Estimates from a network trained on simulations for possibly hypothetical materials.

Lu3Ni on amorphous HfSiO4 by ML-DFT (r2SCAN) (remark: a learned potential made the glass; this method failed a lab check) => metal gate effective work function 3.72 eV
film of Ti$_{3}$La on amorphous SiO$_{2}$ by ML-DFT (r2SCAN) (remark: a learned potential made the glass; this method failed a lab check) => metal gate effective work function 3.16 eV
film of LuNb on amorphous Al$_{2}$O$_{3}$ by ML-DFT (r2SCAN) (remark: a learned potential made the glass; this method failed a lab check) => metal gate effective work function 3.41 eV
film of HfNi on amorphous Al$_{2}$O$_{3}$, with 2 interfacial O atoms per nm² by ML-DFT (r2SCAN) (remark: a learned potential made the glass; this method failed a lab check) => metal gate effective work function 3.79 eV
LaRh on amorphous ZrO2 by ML-DFT (r2SCAN) (remark: a learned potential made the glass; this method failed a lab check) => metal gate effective work function 3.59 eV
largely disordered PbHf on amorphous Al2O3 with 4.5 O/nm² between them by ML-DFT (r2SCAN) (remark: a learned potential made the glass; this method failed a lab check) => metal gate effective work function 3.92 eV
film of crystalline AlTc on amorphous Al$_{2}$O$_{3}$, with 7 interfacial O atoms per nm² by ML-DFT (r2SCAN) (remark: a learned potential made the glass; this method failed a lab check) => metal gate effective work function 4.70 eV
largely disordered Al3Pt on amorphous ZrO2 with 7 O/nm² between them by ML-DFT (r2SCAN) (remark: a learned potential made the glass; this method failed a lab check) => metal gate effective work function 3.52 eV
film of crystalline Sb$_{3}$Mo on amorphous HfO$_{2}$ by ML-DFT (r2SCAN) (remark: a learned potential made the glass; this method failed a lab check) => metal gate effective work function 4.63 eV
film of largely disordered AlCu on amorphous Al$_{2}$O$_{3}$, with 4.5 interfacial O atoms per nm² by ML-DFT (r2SCAN) (remark: a learned potential made the glass; this method failed a lab check) => metal gate effective work function 3.92 eV
film of TlW on amorphous HfO$_{2}$, with 7 interfacial O atoms per nm² by ML-DFT (r2SCAN) (remark: a learned potential made the glass; this method failed a lab check) => metal gate effective work function 4.74 eV
film of crystalline CrMo on amorphous HfO$_{2}$ by ML-DFT (r2SCAN) (remark: a learned potential made the glass; this method failed a lab check) => metal gate effective work function 3.96 eV